Estimated by a model fitted to DFT

With ML-estimated r²SCAN+rVV10, we obtain for a hexagonal AuSn(10-11)/orthorhombic Zr2Se(010) junction an interface separation energy of 2.42 J m⁻².
Calculations on Mo(110) on Mo2N(100) (anti-anatase structure) with ML-estimated r²SCAN+rVV10 (remark: this method has passed no lab check, and failed one on pairs that react) yield a work of interfacial separation per unit area of 4.44 J m⁻².
Calculations on a hexagonal WN(0001)/orthorhombic BaPd(010) junction with ML-estimated r²SCAN+rVV10 yield an interface separation energy of 2.9 J m⁻².
Calculations on a tetragonal RbN3(101)/trigonal HfSe2(0001) junction with ML-estimated r²SCAN+rVV10 yield an interface separation energy of 0.17 J m⁻².
With ML-estimated r²SCAN+rVV10, we obtain for a NaTl-type LiGa(110)/orthorhombic V2B3(010) junction an interface separation energy of 2.9 J m⁻².
With ML-estimated r²SCAN+rVV10, we obtain for a monoclinic TiO(201)/orthorhombic AlInN2(110) [wurtzite (10-10)] junction (remark: this method failed a lab check: work of separation) an interface separation energy of 2.41 J m⁻².
Calculations on a hexagonal Ti5Si3(0001)/cubic BaF2(111) junction with ML-estimated r²SCAN+rVV10 (remark: this method failed a lab check: work of separation) yield an interface separation energy of 1.42 J m⁻².
Calculations on a body-centered tetragonal In(101)/hexagonal Y5Ge3(0001) junction with ML-estimated r²SCAN+rVV10 yield an interface separation energy of 2.18 J m⁻².
Calculations on a fcc Au(100)/hexagonal MnTe(10-10) junction with ML-estimated r²SCAN+rVV10 (remark: this method failed a lab check: work of separation) yield an interface separation energy of 1.09 J m⁻².
Calculations on a fluorite-type PtIn2(110)/tetragonal CuInSe2(110) junction with ML-estimated r²SCAN+rVV10 (remark: this method failed a lab check: work of separation) yield an interface separation energy of 0.96 J m⁻².
With ML-estimated r²SCAN+rVV10, we obtain for a WC-type MoP(0001)/fcc Cu(100) junction an interface separation energy of 3.96 J m⁻².
Calculations on a hexagonal Ru(10-10)/monoclinic NbAs2(20-1) junction with ML-estimated r²SCAN+rVV10 yield an interface separation energy of 3.89 J m⁻².
With ML-estimated r²SCAN+rVV10, we obtain for a bcc Cr(100)/chalcopyrite-type CuPN2(101) junction (remark: this method failed a lab check: work of separation) an interface separation energy of 2.85 J m⁻².
With ML-estimated r²SCAN+rVV10, we obtain for a cubic TiC(100)/proustite Ag3AsS3(11-20) junction (remark: this method failed a lab check: work of separation) an interface separation energy of 1.02 J m⁻².
With ML-estimated r²SCAN+rVV10, we obtain for a hexagonal NbN(10-11)/tetragonal CsN3(110) junction (remark: this method failed a lab check: work of separation) an interface separation energy of 0.86 J m⁻².
With ML-estimated r²SCAN+rVV10, we obtain for P42/mnm MoO2(100) on Fd-3m YPt2(111) an interface separation energy of 3.36 J m⁻².
Calculations on P-3m1 La2O2S(01-11) on P-3m1 CaZn2As2(10-11) with ML-estimated r²SCAN+rVV10 yield an interface separation energy of 1.17 J m⁻².
With ML-estimated r²SCAN+rVV10, we obtain for a cubic HfC(100)/cubic Yb(111) junction an interface separation energy of 2.06 J m⁻².
With ML-estimated r²SCAN+rVV10, we obtain for a half-Heusler YPtSb(100)/cubic MgSe2(100) junction an interface separation energy of 1.24 J m⁻².
Calculations on a rhombohedral CaCN2(01-12)/stannite Ag2ZnSnS4(001) junction with ML-estimated r²SCAN+rVV10 yield an interface separation energy of 0.55 J m⁻².
Calculations on I-42m Cu2CdSnS4(001) on P42/nmc ZrO2(001) with ML-estimated r²SCAN+rVV10 yield an interface separation energy of 0.38 J m⁻².
Calculations on an orthorhombic Mo2C(101)/delafossite PtCoO2(01-12) junction with ML-estimated r²SCAN+rVV10 yield an interface separation energy of 3.06 J m⁻².
Calculations on a fcc Pd(111)/orthorhombic PdSi(011) junction with ML-estimated r²SCAN+rVV10 yield an interface separation energy of 3.75 J m⁻².
Calculations on Ce(001) on a NaCl(001) substrate with ML-estimated r²SCAN+rVV10 (remark: this method failed a lab check: a work of adhesion's change between two substrates) yield a work of interfacial separation per unit area of 0.38 J m⁻².
Calculations on a tetragonal Mo5Si3(100)/tetragonal PbF4(001) junction with ML-estimated r²SCAN+rVV10 (remark: this method failed a lab check: work of separation) yield an interface separation energy of 5.17 J m⁻².
With ML-estimated r²SCAN+rVV10, we obtain for Pm-3m LuMg(111) on Fm-3m BaF2(111) (remark: this method failed a lab check: work of separation) an interface separation energy of 1.11 J m⁻².
Calculations on a fcc Pt(100)/monoclinic TiO(20-1) junction with ML-estimated r²SCAN+rVV10 yield an interface separation energy of 4.39 J m⁻².
With ML-estimated r²SCAN+rVV10, we obtain for Pm-3m Sr3SnO(100) on Cmcm HfGe2(010) an interface separation energy of 1.95 J m⁻².
With ML-estimated r²SCAN+rVV10, we obtain for a cubic Nb3Sn(100)/fcc Pt(100) junction an interface separation energy of 5.66 J m⁻².
With ML-estimated r²SCAN+rVV10, we obtain for Pm-3m PrCd(100) on I4/mmm TiGa3(101) an interface separation energy of 2.73 J m⁻².
With ML-estimated r²SCAN+rVV10, we obtain for a hexagonal Zr(0001)/orthorhombic BaPbO3(001) junction (remark: this method failed a lab check: work of separation) an interface separation energy of 5.7 J m⁻².
Calculations on Pm-3m HfIr3(100) on Fd-3m Si(100) with ML-estimated r²SCAN+rVV10 (remark: this method failed a lab check: work of separation) yield an interface separation energy of 5.98 J m⁻².